Estimated by a model fitted to DFT

When C40 NbGe2(0001) on top of cubic CoSi2(111) is calculated with ML-r2SCAN+rVV10, the separation work is 2.81 J m⁻². When hexagonal AlB2(10-12) on top of TiSi2(001) (Cmcm) is calculated with ML-r2SCAN+rVV10, the separation work is 2.25 J m⁻². When P-421m BaTe3(101) on F-43m CdTe(111)A is calculated with ML-r2SCAN+rVV10, the separation work is 0.43 J m⁻². When C15 HfMo2(111) on top of cubic SnTe(111) is calculated with ML-r2SCAN+rVV10 (remark: this method failed a lab check: work of separation), the separation work is 2.72 J m⁻².